Estimates from a network trained on simulations for materials that may not exist (not calculations):

InAgY (C2/c); ML-r²SCAN; highest plasma frequency: 4.45 eV
Fe₂Pd₂Ca (I4/mmm); ML-r²SCAN; highest plasma frequency: 4.37 eV
GaAl₃Ti₂Ge₂ (Fdd2); ML-r²SCAN; highest plasma frequency: 4.52 eV
Ag₂GaSr (R-3m); ML-r²SCAN; highest plasma frequency: 6.90 eV
V14NbSn (Cmmm); ML-r²SCAN; highest plasma frequency: 4.07 eV
Mg₄Pd₃ScLa₂ (P-4m2); ML-r²SCAN; highest plasma frequency: 3.73 eV
Zr₃Ni₂B₄As₄W (C2/m); ML-r2SCAN+rVV10; highest plasma frequency: 3.05 eV
LaYCu10 (Pmmm); ML-r²SCAN; highest plasma frequency: 6.10 eV